Estimates for ideal, clean interfaces

At the estimated r2SCAN+rVV10 level, hexagonal HfB$_2$(11-20) on rock-salt TbAs(100) shows a work of separation of 2.04 J/m^2.